Surrogate-model predictions

We ran ML-predicted HSE06 on interstitial Mn next to W at a site normally held by Hf in hafnon, HfSiO4 and found that its binding energy for all-neutral constituents is 1.26 eV. We ran ML-estimated HSE06 on a Sc atom occupying a Zr site next to an extra, interstitial H atom in ZrSiO4 (space group I41/amd) and found that its binding energy (positive if they attract) (between neutral defects) is 5.93 eV. When Nb on Sn's site next to interstitial Sn in rutile SnO2 is calculated with estimated HSE06 (remark: shallow levels aren't counted), the energy of the +5/+3 transition above the valence band top is 1.53 eV. We ran ML-HSE06 on a single F atom replacing O next to I at a site normally held by O in Cu2O (space group Pn-3m) and found that its charge-conserving binding energy for F_O(+1) + I_O(+1) → F_O–I_O(+2) is -0.2 eV. When a single O vacancy paired with the F interstitial at nearest-neighbour distance in β-Ga2O3 is calculated with ML-estimated HSE06 (remark: shallow levels aren't counted), the energy of the +1/-1 transition above the valence band top is 3.46 eV. When P on Si's site next to interstitial N in alpha-quartz SiO2 (space group P3221) is calculated with estimated HSE06 (remark: shallow levels aren't counted), the +1/0 level below the conduction band minimum is 5.69 eV. When Si substituting for O and Sn on the Ti sublattice side by side in tetragonal SrTiO3 is calculated with estimated HSE06 (remark: shallow levels aren't counted), the ε(+6/+4) measured down from the conduction band edge is 1.73 eV. When indium at a zirconium site paired with substitutional lutetium on the zirconium sublattice in m-ZrO2 is calculated with estimated HSE06, the binding energy for all-neutral constituents is 1.11 eV. When the Mg_Sc-Mn_i pair in C-type Sc2O3 is calculated with ML-estimated HSE06 (remark: shallow levels aren't counted), the +2/+1 level, VBM-referenced is 2.19 eV. When Be at a site normally held by Ca immediately neighbouring one Ca atom in an interstitial position in CaF2 (space group Fm-3m) is calculated with ML-estimated HSE06, the energy released by the reaction Be_Ca(0) + Ca_i(+1) → Be_Ca–Ca_i(+1) is 2.03 eV. When Se_Te with a neighbouring V_Te [0] in CdTe (space group F-43m) (zinc-blende) is calculated with ML-HSE06, the rate-limiting migration barrier is 1.69 eV. We ran ML-estimated HSE06 on As substituting for O paired with Sn at an In site in bixbyite In2O3 (remark: shallow levels aren't counted) and found that its +2/0 thermodynamic level (from VBM) is 1.52 eV. We ran ML-predicted HSE06 on a complex of an extra, interstitial C atom and an extra, interstitial Cu atom in diamond cubic Si (space group Fd-3m) (remark: shallow levels aren't counted) and found that its transition level above valence band (+1/0) is 0.45 eV. We ran ML-predicted HSE06 on Na on Al's site next to Ta on Al's site in α-Al2O3 and found that its fixed-charge binding energy for Na_Al(-2) + Ta_Al(+2) → Na_Al–Ta_Al(0) is 2.07 eV. When P on Ge's site next to interstitial Na in diamond-cubic Ge (space group Fd-3m) is calculated with ML-predicted HSE06, the energy released by the reaction P_Ge(+1) + Na_i(+1) → P_Ge–Na_i(+2) is -0.36 eV. We ran estimated HSE06 on a complex of niobium substituting for hafnium and a manganese interstitial in baddeleyite-type HfO2 and found that its binding energy of the pair in charge state +2 is 0.07 eV. We ran surrogate r2SCAN on Na_Ru + V_Ru complex in Ru (space group P63/mmc) (hcp) and found that its activation energy for migration is 2.38 eV. We ran ML-estimated HSE06 on the B-on-Mg substitution with Re occupying one Mg site as its nearest neighbour in MgO (space group Fm-3m) and found that its binding energy associated with B_Mg(+1) + Re_Mg(+2) → B_Mg–Re_Mg(+3) is 0.07 eV. We ran ML-HSE06 on C on O's site next to Ga on Zn's site in wurtzite ZnO and found that its energy lowering upon pairing, C_O(-1) + Ga_Zn(+1) → C_O–Ga_Zn(0) is 1 eV. When Be on Ga's site next to interstitial N in crystalline InGaZnO4, with Ga and Zn ordered in rows is calculated with estimated HSE06, the binding energy (positive if they attract) (Be_Ga(-1) + N_i(+1) → Be_Ga–N_i(0)) is 1.3 eV. When mobile interstitial Ta in charge state +3 in SiGe (space group F-43m) (ordered zinc-blende) is calculated with ML-HSE06, the hopping barrier for long-range diffusion is 1.96 eV. When Al on Zr's site next to Mn on Hf's site in Hf0.5Zr0.5O2 in hafnia's polar orthorhombic form, with Hf and Zr in alternate (001) planes is calculated with ML-estimated HSE06, the binding energy of the pair in charge state -2 is 0.06 eV. When W atom at an interstitial site in charge state +3 in zinc-blende AlAs is calculated with ML-estimated r2SCAN, the rate-limiting migration barrier is 1.74 eV. When F migration by the interstitial mechanism in Au (space group Fm-3m) (fcc) is calculated with ML-predicted r2SCAN, the rate-limiting migration barrier is 0.35 eV. When Hf on the Ga sublattice and the Sn-on-Ga substitution side by side in wurtzite GaN is calculated with ML-HSE06 (remark: shallow levels aren't counted), the transition level above valence band (+1/0) is 3.17 eV. When the P_Si-S_N pair in β-Si3N4 is calculated with ML-HSE06, the reaction energy gain for P_Si(+1) + S_N(+1) → P_Si–S_N(+2) is -0.58 eV. We ran ML-predicted HSE06 on the C_N-Mn_Al complex in wurtzite AlN (space group P63mc) (remark: shallow levels aren't counted) and found that its ε(0/-1) referenced to the valence band edge is 2.3 eV. We ran estimated HSE06 on Ag on B's site next to Na on B's site in bulk hexagonal BN (remark: shallow levels aren't counted) and found that its -3/-4 level relative to the VBM is 4.08 eV. We ran surrogate HSE06 on vacancy-assisted Zn on Si sites (with V_Si) with charge -2 in SiC (4H) and found that its migration barrier is 3.86 eV. We ran ML-predicted HSE06 on the Cu_Si-K_i pair in Si2N2O (space group Cmc21) (remark: shallow levels aren't counted) and found that its transition level above valence band (0/-1) is 1.81 eV. We ran ML-predicted HSE06 on O on the As sublattice and Mn at a site normally held by Ga side by side in cubic GaAs (remark: shallow levels aren't counted) and found that its 0/-1 charge-state transition energy above the VBM is 1.25 eV. When a vacancy of C next to interstitial Li in diamond (C) is calculated with surrogate HSE06 (remark: shallow levels aren't counted), the thermodynamic 0/-1 level above the valence band is 2.59 eV.